ML estimates for known or invented materials

| Formula | Space group | Theory | Remark | Predicted energy band gap [eV] |
|---|---|---|---|---|
| SrNd2Cu2O6 | I4/mmm | ML-r2SCAN+U | 4f levels left out | 1.3 |
| Cu7BiGe2 | I4/mmm | ML-r²SCAN | - | 0.0 |